Surrogate-model predictions

## 4H-SiC (P6₃mc), Cl_Si–Sn_Si center
ML-predicted HSE06 results
remark: shallow levels aren't counted
(0/−) charge transition level above the VBM: 2.52 eV

## wurtzite GaN (P63mc), Fe on Ga's site next to La on Ga's site
ML-HSE06 results
association energy for (Fe_Ga–La_Ga)⁺ from Fe_Ga⁰ + La_Ga⁺ (positive if bound): 0.44 eV